Machine-learning estimates, not calculations

{"compound": "cubic MgPd (110) grown on trigonal BaMg2P2 (0001)", "method": "ML-estimated r2SCAN+rVV10", "remark": "this method failed a lab check: work of separation", "work of separation [J/m²]": 1.17}